{"compound": "CrCaP2Se7", "space_group": "P1", "method": "ML-r2SCAN+U shifted to the HSE06 gap", "limiting efficiency of a 0.5-micrometre-thick solar cell based on the direct absorption spectrum [%]": 23.0}